Values estimated by a neural network.

| Crystal | Symmetry | System | Functional | Remark | Result |
|---|---|---|---|---|---|
| CdTe/Zn0.125Cd0.875Te on Zn0.5625Cd0.4375Te(001) | - | - | ML-HSE06 + SOC | this method failed a lab check | conduction band offset (Zn0.125Cd0.875Te relative to CdTe) 0.04 eV |
| non-crystalline (Ti0.86Zr0.14)O2 | - | - | ML-r2SCAN with HSE06's shift | a learned potential made the glass; this method failed a lab check | predicted optical gap E_opt from Tauc extrapolation 4.04 eV |
| TaNi3 contact to ZnTe(001) | - | - | ML-r2SCAN with HSE06 band edges | this method failed a lab check | n-type barrier height 1.42 eV |
| amorphous Sn74Hf21Sb5 oxide | - | - | ML-r2SCAN+rVV10 | a learned potential made the glass | Young's modulus 131 GPa |
| Nb7O32Si8Ta | I-42m, tetragonal | tantalum self-interstitial (Ta_i) | ML-HSE06 | further charges may be stable | charge-state transition level (0/1+) referenced to the VBM 1.38 eV |
| (110)-oriented MnNbO8Sn2 surface | Cmmm, orthorhombic | from the bulk band edges | ML-HSE06 | - | E_vac − E_VBM 7.80 eV |
| (110)-oriented CuGdS8Sc4 surface | F-43m, cubic | - | ML-r2SCAN | - | E_surf 0.71 J/m^2 |
| Cu3NbTe4 | P-43m | interstitial H | ML-HSE06 | further charges may be stable | charge-state transition level (0/1+) referenced to the VBM 0.58 eV |
| CLa2PdRh | P4/mmm, tetragonal | - | ML-r2SCAN | - | Drude plasma frequency 4.47 eV |
| LuNb2Ga4 | I4/mmm | (101) surface | an ML model of the study of adsorption in HSE06 (starting from r2SCAN's structures) | - | Ead of N using HSE06 -1.15 eV |
| As4BeCd5 | I41/a, tetragonal | - | ML-r2SCAN+rVV10 | - | formation energy from the elements -0.15 eV atom⁻¹ |
| AgZn2F5 | P21/m | - | ML-r2SCAN | - | effective mass of electrons 0.48 m_0 |
| (001)-oriented Al2CsFe6O14Rb3 surface | P-1, triclinic | - | ML-r2SCAN+U+rVV10 | - | E_surf 0.65 J/m^2 |
| amorphous Sb58La42 oxynitride with 11% N | - | - | an ML model of a learned potential | - | density (d) 5.40 g cm⁻³ |
| O4SnV | I41md, tetragonal | - | ML-r2SCAN+U | without LO-TO splitting | highest phonon wavenumber at q = 0 (without LO–TO splitting) 792 cm-1 |
| (10-10)-oriented Zn surface | P63/mmc, hexagonal | - | ML-r2SCAN | - | work function φ 4.25 eV |